Approximate values: calculated results with some random noise added.

Approximate r²SCAN+rVV10 with HSE06 band edges | Li₂Se(111) on a BaSnF₆(112̄0) substrate | band offset VBM(Li₂Se) − VBM(BaSnF₆) | about 5.8 eV
Based on approximate r²SCAN+rVV10 with HSE06 band edges, the band offset VBM(ScAlN₂) − VBM(KLaO₂) for ScAlN₂(010) [wurtzite (10-10)] on a KLaO₂(101̄4) substrate is estimated at about 1.99 eV.
The band offset VBM(Cu₃NbSe₄) − VBM(C) that approximate r²SCAN+rVV10 with HSE06 band edges assigns to Cu₃NbSe₄(100) on a cubic C(100) substrate is 0.57 eV.
Checked the approximate r²SCAN+rVV10 with HSE06 band edges band offset VBM(PbF₂) − VBM(KZnF₃) for Fm-3m PbF2(110) on Pm-3m KZnF3(110) and got 0.7 eV.
Result for P63mc CdSe(10-10) on P-3m1 SnS2(0001), approximate r²SCAN+rVV10 with HSE06 band edges level, band offset VBM(CdSe) − VBM(SnS₂): 1.1 eV.
Approximate r²SCAN+rVV10 with HSE06 band edges band offset VBM(MgSiN₂) − VBM(AlGaN₂) for MgSiN₂(100) on an AlGaN₂(010) [wurtzite (10-10)] substrate: 0.55 eV.
